# Neural-network predictions for known or invented materials (not simulated directly)

Q: What does ML-r2SCAN give for LuSi deposited on InP(110)?
A: The interface energy is -0.25 J/m².

Task: estimate the ML-HSE06 result for Lu24 Mg1 O48 Sr11 in Imm2.
Answer: predicted band gap 4.59 eV

Task: estimate the ML-r²SCAN with HSE06 band edges result for substitutional zirconium on the boron site (ZrB) in B1 Ca1 N3 Sr2 in P4/mmm (remark: further charges may be stable).
Answer: transition level above valence band (0/-1) 1.07 eV

Q: What does ML-r²SCAN+rVV10 with HSE06 band edges give for Fm-3m Ag(100) on R-3m Sb2Te3(0001) (remark: this method failed a lab check)?
A: The electron barrier is -0.32 eV.

Q: What does ML-r²SCAN+rVV10 with HSE06 band edges give for PrMg(100) on CdCN2(01-12) (remark: this method failed a lab check; 4f levels left out)?
A: The electron barrier is 1.26 eV.

Task: estimate the ML model of the study of adsorption in HSE06 (starting from r²SCAN's structures) result for a (110) slab of Ni9 Ta2 Zn1 in P4/mmm.
Answer: adsorption energy of H by HSE06 -0.98 eV

Q: What does ML-r2SCAN give for Rh deposited on Ga2AsP(001)?
A: The interface energy is -0.48 J/m².

Q: What does ML-r2SCAN give for Mg14Ti7Zn2SiO32 in P-1?
A: The static permittivity is 20.1.

Q: What does ML-r²SCAN+rVV10 give for amorphous 27.1Ta2O5-41.4TiO2-15.7Al2O3-15.7SnO2 (mol%) (remark: a learned potential made the glass)?
A: The density is 5.85 g/cm³.

Q: What does ML-r2SCAN give for LaC in I4/mmm?
A: The mean linear thermal expansion at 300 K is 8.2 ppm/K.

Task: estimate the ML-r²SCAN+rVV10 result for SnF4 in bilayer form (remark: this method failed a lab check).
Answer: work of separation 0.472 J/m²

Task: estimate the ML-r²SCAN+U and HSE06 result for Al1 Cr1 Nb1 O6 in P42nm.
Answer: electronic permittivity 6.17

Q: What does ML-HSE06 + spin-orbit coupling give for the interface of AlAs0.125P0.375Sb0.5 with InP0.875As0.125, strained to InP (110) (remark: this method failed a lab check)?
A: The electron barrier from the first layer into the second is -0.51 eV.

Task: estimate the ML-r²SCAN+rVV10 result for Fr2SrSc2S7 in P-1.
Answer: mean electron mass 1.10 m_e

Q: What does ML-r²SCAN+U give for La5Dy3ZrNi2O18 in P-4?
A: The energy of formation is -3.23 eV/atom.

Task: estimate the ML-r²SCAN+D3 result for a-Sb29Si5Se56Te10 (remark: a learned potential made the glass).
Answer: predicted gap without tail states 1.37 eV

Task: estimate the ML-r²SCAN+rVV10 with HSE06 band edges result for YSi(010) on ScNbO4(010) (remark: this method failed a lab check).
Answer: electron barrier 0.62 eV

Q: What does ML-r2SCAN give for GeNb2O6 in C2/c (remark: without LO-TO splitting)?
A: The top optical phonon is 905 cm-1.

Q: What does ML-r2SCAN give for TiGe2O6 in C2/c?
A: The static permittivity is 12.3.

Task: estimate the ML-r²SCAN+rVV10 with HSE06 band edges result for substitutional bromine on the sulfur site (BrS) in arsenic trisulfide in P-1 (remark: further charges may be stable).
Answer: transition level above valence band (+1/0) 1.19 eV

Task: estimate the ML-r²SCAN+rVV10 with HSE06 band edges result for Hg vacancy in HgAs2S4 in P21/c (in the growth that favours it most) (remark: further charges may be stable).
Answer: formation energy with Fermi level in mid gap 0.69 eV

Task: estimate the ML-r²SCAN+rVV10 with HSE06 band edges result for O on Sm's site in NaSmSe2 in R-3m (remark: further charges may be stable; 4f levels left out).
Answer: transition level above valence band (+1/0) 0.61 eV

Q: What does ML-r²SCAN with HSE06 band edges give for substitutional calcium on the cesium site (CaCs) in As3 Cs5 Pb5 Zr2 in Cc (at the allowed chemical potentials that minimize its formation energy) (remark: further charges may be stable)?
A: The formation energy with Fermi level in mid gap is 0.91 eV.

Task: estimate the ML-r²SCAN+rVV10 result for a TiC(100)/Ca2SnO4(101) junction (remark: this method failed a lab check).
Answer: work of separation 1.10 J/m²

Q: What does ML-r2SCAN give for C2 Hf1 Nb2 in P4/m?
A: The energy of formation is -0.70 eV/atom.

Q: What does ML-PBE0 give for Cs1 K1 O3 Si1 in P-1?
A: The static permittivity is 7.8.

Q: What does ML-r2SCAN give for amorphous SiO2/HfO2 with a mixed-oxide dipole layer (50% Be, 50% Ra) (remark: a learned potential made the glass; this method failed a lab check; the HfO2 is largely crystalline)?
A: The threshold shift is -0.669 V.

Q: What does ML-r2SCAN give for SrVO3 on Si(111), with segregated Pt?
A: The interface energy is -1.63 J/m².

Task: estimate the ML-r²SCAN, from the Fermi surface result for Ba3 In3 Zn1 in Imm2.
Answer: mean plasma frequency 2.13 eV

Task: estimate the ML-HSE06 + spin-orbit coupling result for the interface of Ga0.5In0.5As with Al0.75Ga0.25As0.1875Sb0.8125, strained to InP (001) (remark: this method failed a lab check).
Answer: electron barrier from the first layer into the second 0.91 eV

Task: estimate the ML-r²SCAN+rVV10 with HSE06 band edges result for the barium self-interstitial (Ba_i) in Ba3 La2 Sb4 in P212121 (at the allowed chemical potentials that minimize its formation energy) (remark: further charges may be stable).
Answer: formation energy with Fermi level in mid gap 1.68 eV

Task: estimate the ML-r²SCAN with HSE06 band edges result for MgY deposited on GaSb(110) (remark: this method failed a lab check).
Answer: electron barrier 0.29 eV